* amorphous 33.3P₂O₅·28.9Ga₂O₃·13.2In₂O₃·24.6SiO₂: ML-r2SCAN+rVV10 (remark: a learned potential made the glass) Young's modulus of elasticity 65 GPa
* Mn₅₂Co₃₀B₁₈ amorphous alloy: ML-r2SCAN (remark: a learned potential made the glass) ρ 6.89 g/cm³
* Ce2GaFeSnAs (Pmmn), (001) surface: ML-RPBE DFT-RPBE OH adsorption energy -1.18 eV
* monoclinic PrSiS₃ (P2₁/c, #14): ML-r2SCAN+rVV10 effective mass of a hole (m*h) 1.52 m0
* rhombohedral Ra₂Ba₂Sb₂O₉ (R3̄m, #166): ML-r2SCAN static dielectric constant κ 23.2
* Fe7Co5Ge5 (P4/mmm): ML-r2SCAN bulk modulus 178 GPa
* amorphous 60.6ZrO₂·23.4SiO₂·6.4Sc₂O₃·9.6MgO: ML-r2SCAN (remark: a learned potential made the glass) static dielectric constant 16.8
* hexagonal indium gallium oxide (InGaO₃) (P6₃/mmc, #194), neutral vacant O site, μ_O at the O-rich limit: ML-HSE06 ΔEf 4.44 eV